Ag(001) on NiSi(111) (MnP structure) by ML-r2SCAN+rVV10 (remark: this method failed a lab check) => reversible work per unit area to separate the interface into two free surfaces 2.21 J/m^2
silver(111)/B-terminated dimolybdenum boride (001) by ML-r2SCAN+rVV10 (remark: this method failed a lab check) => reversible work per unit area to separate the interface into two free surfaces 2.44 J/m^2
silver(111)/Zr-terminated zirconium tin carbide (0001) by ML-r2SCAN+rVV10 (remark: this method failed a lab check) => reversible work per unit area to separate the interface into two free surfaces 3.17 J/m^2
Co(0001) on TiSi2(010) (C54 structure) by ML-r2SCAN+rVV10 (remark: this method failed a lab check) => reversible work per unit area to separate the interface into two free surfaces 3.81 J/m^2
CuZn(110) on YTaO4(−111) (M′-fergusonite structure) by ML-r2SCAN+rVV10 (remark: this method failed a lab check) => reversible work per unit area to separate the interface into two free surfaces 0.68 J/m^2
cobalt aluminide (110)/calcium oxide (001) by ML-r2SCAN+rVV10 (remark: this method failed a lab check) => reversible work per unit area to separate the interface into two free surfaces 0.88 J/m^2
CuPd(110)/lithium aluminate (100) by ML-r2SCAN+rVV10 (remark: this method failed a lab check) => reversible work per unit area to separate the interface into two free surfaces 0.68 J/m^2
copper(111)/La-terminated lanthanum oxyorthosilicate (010) by ML-r2SCAN+rVV10 (remark: this method failed a lab check) => reversible work per unit area to separate the interface into two free surfaces 0.88 J/m^2
aluminum(001)/molybdenum monoboride (112) by ML-r2SCAN+rVV10 (remark: this method failed a lab check) => reversible work per unit area to separate the interface into two free surfaces 3.15 J/m^2
nickel monoaluminide (110)/sodium fluoride (001) by ML-r2SCAN+rVV10 (remark: this method failed a lab check) => reversible work per unit area to separate the interface into two free surfaces 0.40 J/m^2
AgMg(110)/strontium hafnate (001) by ML-r2SCAN+rVV10 (remark: this method failed a lab check) => reversible work per unit area to separate the interface into two free surfaces 1.22 J/m^2
Ag(111) on SnO2(101) (rutile structure) by ML-r2SCAN+rVV10 (remark: this method failed a lab check) => reversible work per unit area to separate the interface into two free surfaces 1.28 J/m^2